Output of a DFT surrogate for real and hypothetical materials (not first-principles results)

[ML-HSE06] C₁₀H₁₂O₄P₂ (P-1): estimated bandgap = 4.71 eV